Machine-learning estimates, not calculations

* Ni3P(100) [I-4] on top of LaCuO2(01-12) [R-3m]: surrogate r2SCAN+rVV10 (remark: this method failed a lab check: work of separation) work of separation 1.34 J/m²